A fitted model's guesses for possibly hypothetical materials:

Q: What does ML-r2SCAN give for Mg2BiAuO6 (C2/m)?
A: The clamped-ion dielectric permittivity ε(∞) is 4.88.

Task: estimate the ML-r2SCAN result for Sr4Mg2B3C9O15N9 (R3).
Answer: r2SCAN electronic dielectric constant 3.02

Task: estimate the ML-r2SCAN result for BiTcO5 (P-1).
Answer: clamped-ion dielectric permittivity ε(∞) 4.40

Task: estimate the ML-r2SCAN result for Mg2Be2Se3S (C2/m).
Answer: r2SCAN electronic dielectric constant 4.98

Task: estimate the ML-HSE06, on the structure from r2SCAN result for gadolinium orthoaluminate (Pnma).
Answer: clamped-ion dielectric permittivity ε(∞) 3.87

Task: estimate the ML-HSE06 result for Sr(H2PO2)2 (C2/c).
Answer: clamped-ion dielectric permittivity ε(∞) 2.49

Q: What does ML-r2SCAN give for ZnSiS3Cl2 (P3m1)?
A: The r2SCAN electronic dielectric constant is 4.05.

Task: estimate the ML-r2SCAN+U and HSE06 result for RbAl3(SeO4)2(OH)6 (R-3m).
Answer: clamped-ion dielectric permittivity ε(∞) 2.58

Q: What does ML-r2SCAN+U and HSE06 give for BaNiPtO4 (Imma)?
A: The clamped-ion dielectric permittivity ε(∞) is 4.58.

Task: estimate the ML-r2SCAN result for Al2SiN3 (Pnnm).
Answer: clamped-ion dielectric permittivity ε(∞) 4.54

Task: estimate the ML-HSE06 result for CuBe2AlO4 (Pmmm).
Answer: clamped-ion dielectric permittivity ε(∞) 3.72

Q: What does ML-r2SCAN give for strontium hydroxide fluoride (P1)?
A: The clamped-ion dielectric permittivity ε(∞) is 2.39.

Task: estimate the ML-r2SCAN and HSE06 result for Li13Ta3AlH31 (P2/m).
Answer: clamped-ion dielectric permittivity ε(∞) 3.58

Task: estimate the ML-r2SCAN result for Hf2SiO6 (C2/c).
Answer: clamped-ion dielectric permittivity ε(∞) 3.88

Q: What does ML-HSE06 give for PtTiS4 (P2/m)?
A: The clamped-ion dielectric permittivity ε(∞) is 11.8.

Q: What does ML-HSE06 give for Cd2ScWO6 (P1)?
A: The clamped-ion dielectric permittivity ε(∞) is 5.01.

Q: What does ML-HSE06 give for Ta6V3O11 (P-3m1)?
A: The clamped-ion dielectric permittivity ε(∞) is 8.1.

Task: estimate the ML-HSE06 result for La4TeSO2F4 (C2/c).
Answer: clamped-ion dielectric permittivity ε(∞) 4.61

Q: What does ML-r2SCANh give for Cu2HgSiTe4 (I-4)?
A: The clamped-ion dielectric permittivity ε(∞) is 11.3.

Task: estimate the ML-r2SCAN+U and HSE06 result for Na3MnGa3O8 (R-3m).
Answer: clamped-ion dielectric permittivity ε(∞) 3.54

Task: estimate the ML-r2SCAN result for La2Hf2O5S2 (I4/mmm).
Answer: clamped-ion dielectric permittivity ε(∞) 4.83

Task: estimate the ML-r2SCAN result for BaPr2ZnO5 (I4/mcm).
Answer: clamped-ion dielectric permittivity ε(∞) 4.44

Q: What does ML-HSE06 give for Sr2BeGe2O7 (P-42_1m)?
A: The clamped-ion dielectric permittivity ε(∞) is 2.93.

Task: estimate the ML-r2SCAN result for MgZn26S27 (F-43m).
Answer: clamped-ion dielectric permittivity ε(∞) 5.39

Q: What does ML-r2SCAN give for Ba3Sr3Al4N8 (Pca21)?
A: The r2SCAN electronic dielectric constant is 5.55.

Q: What does ML-HSE06, on the structure from r2SCAN give for Sr3Y2O6 (I4/mmm)?
A: The high-frequency dielectric constant (HSE06) is 3.40.

Q: What does ML-HSE06 give for La3MoSi6O18 (P3)?
A: The clamped-ion dielectric permittivity ε(∞) is 3.05.

Task: estimate the ML-HSE06 result for zinc gallium sulfide (Fd-3m).
Answer: clamped-ion dielectric permittivity ε(∞) 6.54

Task: estimate the ML-r2SCAN result for CZGeS (Pc).
Answer: r2SCAN electronic dielectric constant 8.00

Q: What does ML-HSE06 give for barium chlorate (Fdd2)?
A: The clamped-ion dielectric permittivity ε(∞) is 2.48.

Q: What does ML-HSE06 give for Y2TiVO6 (P21/c)?
A: The clamped-ion dielectric permittivity ε(∞) is 5.78.

Q: What does ML-HSE06 give for PdGeSe3 (C2/m)?
A: The clamped-ion dielectric permittivity ε(∞) is 8.0.